ML-HSE06 hybrid DFT gives Ti3Na2SbO8 (R-3, No. 148) an estimated band gap of 1.58 eV.

ML-r2SCAN meta-GGA gives the (110) surface of LiSc2Ga intermetallic (Fm-3m, No. 225) a surface energy of 1.16 J/m².